ML estimates for possibly hypothetical materials (not calculations):

SrSeS [P2_1/c] was studied in ML-r²SCAN, where its C13 equals 27 GPa.